Machine-learning estimates, not calculations

Calculations on the Be_Al–Sn_Al pair in wurtzite AlN with surrogate HSE06 yield an E_b (> 0 is attractive) for (Be_Al–Sn_Al)′′ from Be_Al′ + Sn_Al′ of -0.17 eV.

With ML-estimated HSE06, we obtain for the Sn_Ge–Va_Si pair in zinc-blende SiGe (space group F-43m) (chemically ordered alloy) an E_b (> 0 is attractive) for E_F at the VBM of 0.72 eV.

With surrogate HSE06, we obtain for P migration by the vacancy mechanism in Al2O3 (space group R-3c) (corundum, on O's site, paired with a vacancy of O, charge -1) a migration barrier of 4.96 eV.

With ML-HSE06, we obtain for the F_C–Te_Si pair in 4H-SiC (space group P63mc) an E_b (> 0 is attractive) for (F_C–Te_Si)^× from F_C^× + Te_Si^× of 2.81 eV.

With estimated r2SCAN, we obtain for migration of the Pd_Nb–Va_Nb pair in bcc Nb a migration barrier of 1.36 eV.

Calculations on I on O's site next to Sr on La's site in hexagonal La2O3 (space group P-3m1) with ML-estimated HSE06 (remark: shallow levels aren't counted) yield a (+4/+2) defect level above the top of the valence band of 0.56 eV.

Calculations on C on O's site next to Na on Zn's site in wurtzite ZnO (space group P63mc) with surrogate HSE06 yield an E_b (> 0 is attractive) for E_F at the VBM of 4 eV.

Calculations on the Li_Si–Se_O pair in quartz (SiO2) (space group P3221) with surrogate HSE06 yield an E_b (> 0 is attractive) for neutral pair from neutral constituents of 5.22 eV.

Calculations on the Br_O–Hf_Ge pair in hexagonal GeO2 with estimated HSE06 yield an E_b (> 0 is attractive) for (Br_O–Hf_Ge)^•• from Br_O^• + Hf_Ge^• of 0.27 eV.

With ML-predicted HSE06, we obtain for the In_Ca–Si_F pair in fluorite CaF2 an E_b (> 0 is attractive) for (In_Ca–Si_F)^•••• from In_Ca^• + Si_F^••• of -0.15 eV.

With ML-estimated HSE06, we obtain for the Ta_Zr–Be_i pair in baddeleyite (ZrO2) an E_b (> 0 is attractive) for E_F at midgap of -0.25 eV.

Calculations on the Va_Si–Cr_i pair in diamond cubic Si with ML-predicted HSE06 yield an E_b (> 0 is attractive) for (Va_Si–Cr_i)^• from Va_Si^× + Cr_i^• of 2 eV.

With ML-estimated HSE06, we obtain for the Si_Ti–N_i pair in anatase TiO2 (space group I41/amd) (remark: shallow levels aren't counted) a (+3/+2) defect level below the bottom of the conduction band of 1.83 eV.

With ML-HSE06, we obtain for the Ag_Sc–F_O pair in cubic Sc2O3 (remark: shallow levels aren't counted) a (+1/0) defect level above the top of the valence band of 1.11 eV.

Calculations on the Ga_Mg–La_Mg pair in rock-salt MgO with ML-HSE06 (remark: shallow levels aren't counted) yield a (+2/0) defect level above the top of the valence band of 5.16 eV.

Calculations on a pair made of F at the O position and an interstitial vanadium atom in tetragonal HfSiO4 (space group I41/amd) with estimated HSE06 (remark: shallow levels aren't counted) yield a (+1/0) defect level below the bottom of the conduction band of 2.54 eV.